Surrogate-model predictions

Crystal	Space group	Case	Method	Remark	Result
zircon (ZrSiO4)	-	interstitial vanadium atom paired with iron on the zirconium site	ML-predicted hybrid DFT (HSE06)	shallow levels aren't counted	transition level below conduction band (+1/0) 2.92 eV
monoclinic HfO2	-	Ti occupying one Hf site paired with one H atom in an interstitial position at nearest-neighbour distance	ML-HSE06	shallow levels aren't counted	-2/-3 level below the conduction band minimum 0.11 eV
C	Fd-3m	interstitial O beside S replacing a C atom	ML-estimated HSE06	shallow levels aren't counted	distance of the 0/-1 level below the conduction band 0.71 eV
α-Al2O3	-	Ga on Al's site next to La on Al's site	ML-predicted HSE06	shallow levels aren't counted	ε(+2/+1) measured down from the conduction band edge 7.76 eV
α-quartz SiO2	-	Al_Si-Se_O pair	surrogate HSE06	shallow levels aren't counted	+3/+2 level below the conduction band minimum 6.89 eV
CuAu-I ordered InGaAs2	-	Cl on As's site next to Si on Ga's site, an ordered alloy	estimated HSE06	shallow levels aren't counted	+3/+1 level below the conduction band minimum 0.55 eV
monoclinic ZrO2	P21/c	nearest-neighbor pair of interstitial O and an Al atom occupying a Zr site	surrogate HSE06	shallow levels aren't counted	CBM-referenced depth of ε(-1/-3) 2.48 eV
α-SnO	P4/nmm	Al at a site normally held by Sn in the first coordination shell of substitutional Li on the Sn site	surrogate HSE06	shallow levels aren't counted	0/-2 level below the conduction band minimum 0.07 eV
2H-MoS2	P63/mmc	substitutional nitrogen on the sulfur sublattice paired with zinc substituting for molybdenum	estimated HSE06	shallow levels aren't counted	charge transition level (-1/-2) below the conduction band minimum 0.63 eV
α-Ge	-	interstitial F atom and N substituting for Ge on neighbouring sites	estimated HSE06	shallow levels aren't counted	0/-2 thermodynamic level below the CBM 0 eV
wurtzite GaN	-	C at a site normally held by N as a nearest neighbour of an interstitial F atom	ML-HSE06	shallow levels aren't counted	CBM-referenced depth of ε(-1/-2) 1.32 eV
bulk hexagonal BN	-	Ag_B-Sr_B pair	estimated HSE06	shallow levels aren't counted	CBM-referenced depth of ε(0/-1) 3.4 eV
Hf0.5Zr0.5O2 in hafnia's polar orthorhombic form, with Hf and Zr in alternate (001) planes	-	Ta on Hf's site next to W on Zr's site	surrogate HSE06	shallow levels aren't counted	+3/+2 level below the conduction band minimum 2.52 eV
β-Ga2O3	-	1NN complex of Lu at a site normally held by Ga with the Na_Ga substitutional defect	ML-estimated HSE06	shallow levels aren't counted	+1/0 transition level relative to the CBM (downward) 3.61 eV
Si-I	-	Cr on Si's site next to interstitial Li	ML-predicted HSE06	shallow levels aren't counted	transition level below conduction band (+2/+1) 1.09 eV
rutile SnO2	-	C on O's site next to Zn on Sn's site	ML-estimated HSE06	shallow levels aren't counted	transition level below conduction band (+2/0) 0.36 eV
quartz-type GeO2	-	Ag on the Ge sublattice and Te substituting for O side by side	ML-estimated HSE06	shallow levels aren't counted	+2/+1 transition level relative to the CBM (downward) 3.82 eV
rhombohedral LaAlO3	-	single Re atom replacing La directly beside substitutional Sr on the La site	surrogate HSE06	shallow levels aren't counted	transition level below conduction band (+3/+2) 3.94 eV
rutile (TiO2)	-	Ga occupying one Ti site with K on the Ti sublattice as its nearest neighbour	ML-predicted HSE06	shallow levels aren't counted	charge transition level (0/-1) below the conduction band minimum 2.69 eV